Properties predicted by machine learning for possibly hypothetical materials.

Crystal, Space group, Case, Theory, Remark, Result
CdCo6As3P, P-6m2, -, ML-DFT (r2SCAN), -, predicted band gap 0.00 eV
PNS3, P21/c, -, ML-r2SCAN+rVV10, -, conduction-band effective mass 1.97 m0
(2 0 1)-oriented MoSi2O7 surface, P4/mnc, from the bulk band edges, ML-r2SCAN+U, -, VBM depth below vacuum 8.58 eV
GeB2O4, R-3, -, ML-DFT (r2SCAN), -, static dielectric constant κ 10.5
ThRh3 (110) [Pm-3m] on top of GaBO3 (10-14) [R-3c], -, -, ML-r2SCAN+rVV10, this method failed a lab check, work of separation 1.57 J m⁻²
BaAl2O(BO3)2, R32, (01-12) surface, ML-r2SCAN+U, -, VBM depth below vacuum 6.15 eV
cesium magnesium gold selenide CsMgAuSe2, P1, -, ML-r2SCAN and r2SCAN+rVV10, -, static dielectric constant κ 8.0
Ba6SeO5, C2/m, T = 300 K, ML-r2SCAN+rVV10, -, k_L (no isotope scattering) 1.83 W/m-K
Ag (111) on an YTaO4 (010) substrate, -, -, ML-r2SCAN+rVV10, this method failed a lab check, work of separation 0.52 J m⁻²
Cl in Pd at 600 K, -, -, ML-DFT (r2SCAN), -, free energy of grain boundary segregation -0.86 eV
"glassy Si-Mg-O-N (cation ratio Si:Mg = 70:30, N/(N+O) = 0.33)", -, -, an ML model of a learned potential, -, mass density 2.69 g/cc
Gd4Si2O, P2_1/m, -, ML-DFT (r2SCAN), -, G 40.0 GPa
crystalline NbAlC2 on amorphous HfO2, -, -, ML-DFT (r2SCAN), a learned potential made the glass, unrelaxed work of separation 2.75 J m⁻²
La2Mn2O3Te2, I4/mmm, "La and Mn on each other's sites, charge: 0", ML-DFT (r2SCAN), -, energy required to interchange two atoms on nearby lattice sites 3.15 eV
Mn8Ge3AsTe3, P-3m1, -, ML-r2SCAN+rVV10, -, E_f -0.31 eV/atom
AgAu2Sc6Ga3O15, Cm, -, an ML model of an optimally tuned hybrid with spin-orbit coupling, -, predicted band gap 3.70 eV